# Properties predicted by machine learning for materials that may not exist (not first-principles results)

Ge2STe (10-14) surface in #166, from the bulk band edges by ML-HSE06 => electron affinity 3.6 eV
Pt(100) on ZnSb2O6(101), fit 2 by ML-r2SCAN+rVV10 => interface dipole -0.6 eV